Surrogate-model predictions for real and hypothetical materials.

crystal & method & W$_{ad}$ (unrelaxed) [J/m2] \\
\hline
Os(0001)/ML SnS$_{2}$ & ML-r2SCAN+rVV10 & 5.9 \\
Ni(111)/ML MoTe$_{2}$ & ML-r2SCAN+rVV10 & 1.4 \\
PdBi$_{2}$/ML GaSe & ML-r2SCAN+rVV10 & 0.3 \\
Td-WTe$_{2}$/ML SnS & ML-r2SCAN+rVV10 & 0.3 \\
Ti$_{2}$CCl$_{2}$/ML ZrSe$_{2}$ & ML-r2SCAN+rVV10 & 0.2 \\
monolayer WSSe (S side down) on Pd(100) & ML-r2SCAN+rVV10 & 1.5 \\
TiC(100)/ML GaSe & ML-r2SCAN+rVV10 & 0.4 \\
monolayer PtTe2 on Cd(10-10) & ML-r2SCAN+rVV10 & 0.5 \\
monolayer α-In2Se3 (tetrahedral In down) on NiTe2 & ML-r2SCAN+rVV10 & 0.3 \\
W(111)/ML BiOI & ML-r2SCAN+rVV10 & 0.9 \\
NiSi$_{2}$(110)/ML h-BN & ML-r2SCAN+rVV10 & 0.3 \\
ZrTe$_{2}$/ML TiS$_{3}$ & ML-r2SCAN+rVV10 & 0.3 \\